# Estimates from a network trained on simulations (not simulated directly)

With ML-r2SCAN+rVV10, we obtain for Th$_{12}$Nb$_2$Ge$_9$S$_7$ (R$\bar{3}$m) an energy of formation of -1.39 eV/atom.

Calculations on MoBe$_2$C$_2$ (P6$_3$/mmc) with ML-r²SCAN yield an energy of formation of -0.19 eV/atom.

With ML-HSE06, we obtain for Ga$_{27}$As$_{26}$N (P1) an energy of formation of -0.40 eV/atom.

With ML-r²SCAN, we obtain for Ag$_3$Ni(AsO$_4$)$_2$ (P1) an energy of formation of -0.95 eV/atom.

With ML-r²SCAN, we obtain for CaYMg17 (R3m) an energy of formation of -0.03 eV/atom.

With ML-r²SCAN, we obtain for Ba$_4$SrMg (P4/mmm) an energy of formation of -0.01 eV/atom.

Calculations on Fe$_4$Co$_3$Ga (Pmmm) with ML-r²SCAN yield an energy of formation of -0.16 eV/atom.

With ML-r²SCAN, we obtain for MnFeNiIrPd$_8$ (P4mm) an energy of formation of -0.12 eV/atom.

With ML-r²SCAN, we obtain for Gd$_5$ZrNbSi$_6$ (P222$_1$) an energy of formation of -0.79 eV/atom.

Calculations on Rb$_3$Pa$_4$InCu$_8$S$_{16}$ (P$\bar{1}$) with ML-HSE06 yield an energy of formation of -1.19 eV/atom.

With ML-r2SCAN+U, we obtain for NiSn$_2$F$_6$ (C2/c) an energy of formation of -2.35 eV/atom.

With ML-r²SCAN, we obtain for CuGe$_2$P$_3$ (Imm2) an energy of formation of -0.13 eV/atom.